Estimates for ideal, clean interfaces

4H SiC (11-20)/α-CdP2 (100) | ML-r2SCAN+rVV10 | work of separation: 1.13 J/m^2
Fm-3m Cs2GeF6(111) on P-3m1 MgI2(0001) | ML-r2SCAN+rVV10 | work of separation: 0.17 J/m^2
Pnma Co2Si(101) on P4/mmm FePt(100) | ML-r2SCAN+rVV10 | work of separation: 4.81 J/m^2
Li(110) on SrF2(111) (fluorite structure) | ML-r2SCAN+rVV10 (remark: this method failed a lab check: a work of adhesion's change between two substrates) | work of separation: 0.52 J/m^2
cubic Pd3Sn (111)/hexagonal Pt2Ge (11-21) | ML-r2SCAN+rVV10 | work of separation: 2.81 J/m^2
Im-3m Cs(110) on P21/m Ta2Se3(10-1) | ML-r2SCAN+rVV10 | work of separation: 0.79 J/m^2
R-3m HgIn(01-12) on P42/mnm MoO2(101) | ML-r2SCAN+rVV10 | work of separation: 1.19 J/m^2
pyrochlore Ca2Ta2O7 (110)/orthorhombic GdAlO3 (001) | ML-r2SCAN+rVV10 | work of separation: 1.29 J/m^2
tetragonal TiSb2 (101)/tetragonal KN3 (100) | ML-r2SCAN+rVV10 (remark: this method failed a lab check: work of separation) | work of separation: 0.53 J/m^2
hexagonal HfB2 (0001)/pyrite-type PdSb2 (111) | ML-r2SCAN+rVV10 | work of separation: 3.69 J/m^2
orthorhombic CaAg (001)/hexagonal LaCu2 (10-11) | ML-r2SCAN+rVV10 | work of separation: 1.61 J/m^2
bcc V (111)/rhombohedral MoS2 (0001) | ML-r2SCAN+rVV10 (remark: this method failed a lab check: work of separation) | work of separation: 2.17 J/m^2
P-3m1 ZrTe2(0001) on Pm-3m TiIr3(110) | ML-r2SCAN+rVV10 | work of separation: 1.86 J/m^2
hexagonal Mg (0001)/rhombohedral HgIn (01-12) | ML-r2SCAN+rVV10 | work of separation: 1.28 J/m^2
Y (0001) bonded to VC (110) | ML-r2SCAN+rVV10 (remark: this method has passed no lab check, and failed one on pairs that react) | work of separation: 4.43 J/m^2
tetragonal TaO2 (101)/tetragonal HfH2 (101) | ML-r2SCAN+rVV10 | work of separation: 1.97 J/m^2
cubic ZnS (100)/orthorhombic SrSnO3 (010) | ML-r2SCAN+rVV10 | work of separation: 1.09 J/m^2
hexagonal Ta2GaC (0001)/hexagonal LaBr3 (10-10) | ML-r2SCAN+rVV10 (remark: this method failed a lab check: work of separation) | work of separation: 0.73 J/m^2
P-3m1 BaMg2Sb2(10-11) on Pnma SrCaSi(100) | ML-r2SCAN+rVV10 | work of separation: 0.97 J/m^2
tetragonal Hf2Si (101)/tetragonal PrOI (001) | ML-r2SCAN+rVV10 (remark: this method failed a lab check: work of separation) | work of separation: 0.45 J/m^2
I-4 ZnGa2Se4(100) on P2/c ZnWO4(010) | ML-r2SCAN+rVV10 | work of separation: 0.22 J/m^2
Cmcm ZrGe2(001) on P63/mmc Hf(10-10) | ML-r2SCAN+rVV10 | work of separation: 3.24 J/m^2
tetragonal Nb4N5 (100)/fcc Cu (100) | ML-r2SCAN+rVV10 | work of separation: 2.03 J/m^2
NaCl-type ThGe (100)/cubic Pd16S7 (110) | ML-r2SCAN+rVV10 | work of separation: 2.88 J/m^2